About these data: all values are estimated by a machine-learned model of the named method and are neither calculated nor measured. Some random noise has been added.

Estimated total neutral-cluster binding energy for the vacancy-dopant cluster Bi3GeV in Si (ML-HSE06): 5.9 eV.
Method: ML-HSE06; property: trap binding energy (last interstitial only, all species neutral, positive if trapped); structure: a single Cu interstitial bound to a dopant-vacancy complex of composition As2V in Si; value: 3.7 eV.
Going by ML-HSE06, the binding energy for neutral pair from neutral constituents (positive means attraction) for a Mg–Sr defect pair (MgGe–SrSi) in zinc-blende SiGe (ordered alloy structure) should be about 2.39 eV.
Modelling the complex formed by a C interstitial and Zn on a lattice site (C_i–Zn_Ge) in α-Ge with ML-HSE06, one finds that the E_b (neutral pair from neutral constituents, > 0 is attractive) is about 1.80 eV.
With ML-HSE06, the complex binding energy (positive if bound) for neutral defects for a pair made of a B interstitial defect and Al at a substitutional site in diamond cubic elemental silicon (Fd-3m) is 1.9 eV.
Applied to a vacancy with three P on neighbouring lattice sites in Ge after capturing an interstitial C atom, ML-HSE06 gives the trap binding energy (last interstitial only, all species neutral, positive if trapped) as about 2.37 eV.
Method: ML-HSE06; property: total association energy (energy released when the vacancy and all dopants come together, all species neutral); structure: the vacancy-dopant cluster Se3GaV in diamond-cubic Ge (Fd-3m); value: 6.9 eV.
Estimated binding energy (positive if they attract) (between neutral defects) for a defect pair of an interstitial Ni atom and Pt on the Ge site in zinc-blende SiGe (ordered arrangement of the alloy atoms) (ML-HSE06): about 1.3 eV.
With exchange and correlation described by ML-HSE06, the total neutral-cluster binding energy for a dopant-vacancy complex of composition As2NV in α-Ge is about 5.16 eV.
What does ML-HSE06 give for the binding energy of the complex for neutral defects (energy released on pairing) of the F–Cr complex (F_i–Cr_Ge) in zinc-blende SiGe (F-43m, #216, long-range-ordered alloy)? 1.3 eV.
The ML-HSE06 number for the binding energy (positive if they attract) (between neutral defects) of the C–W complex (C_{i}–W_{i}) in zincblende SiGe (F-43m, an ordered alloy) is 1.42 eV.
